compound & space group & theory & predicted band gap [eV] \\
\hline
Zn$_5$As$_2$S$_{10}$ & C222, No. 21 & ML-rev-vdW-DF2 & 1.05 \\
Y4Cu2AuZn & R-3m & ML-PBEsol & 0.00 \\